# Learned estimates of DFT results for possibly hypothetical materials (not simulated directly)

Crystal & Symmetry & Method & Remark & Result \\
\hline
loellingite iron diarsenide & - & ML-DFT (r2SCAN) & - & effective hole mass 2.2 m0 \\
monoclinic CaCrLaMnO$_{6}$ & Pc, monoclinic & ML-r2SCAN+U & without LO-TO splitting & maximum zone-center phonon frequency (no LO-TO splitting) 733 1/cm \\
Cu3Ca2O5 & P42/mmc & ML-DFT (r2SCAN) & - & ΔH$_{f}$ -1.7 eV per atom \\
tetragonal N$_{2}$O$_{2}$ReSiZn(112) slab & P-4m2, tetragonal & ML-DFT (r2SCAN) & - & IP 5.0 eV \\
TiFe on GaAs(110) & - & ML-DFT (r2SCAN) & - & interface energy 0.8 J/m^2 \\
melt-quenched amorphous Ge-As-Te-Se (31 at.% As, 23 at.% Te and 7 at.% Se, balance Ge) & - & ML-r2SCAN+rVV10 & a learned potential made the glass & elastic modulus 34 GPa \\
amorphous La67Si33 oxynitride with 20% N & - & an ML model of a learned potential & - & ρ 5.4 g/cc \\
tetragonal AlO$_{5}$Pb$_{3}$(112) slab & I4/mcm, tetragonal & ML-DFT (r2SCAN) & - & surface formation energy 0.4 J/m^2 \\
cubic C(100) with a fcc Ni(111) overlayer & - & ML-r2SCAN+rVV10 with HSE06 band edges & this method failed a lab check & Φ$_{Bn}$ 4.4 eV \\
rhombohedral ordered Na$_{0.75}$Li$_{0.25}$Br & R-3c, rhombohedral & ML-hybrid DFT (HSE06) & - & estimated VBM–CBM gap 5.6 eV \\
rhombohedral MgNiO$_{6}$Ti$_{2}$ & R3, rhombohedral & ML-r2SCAN+U, with HSE06's ε∞ & - & ε(0) 18 \\
monoclinic Ag$_{5}$S$_{4}$Sb & Cm, monoclinic & an ML model of an optimally tuned hybrid with spin-orbit coupling & - & estimated VBM–CBM gap 1.6 eV \\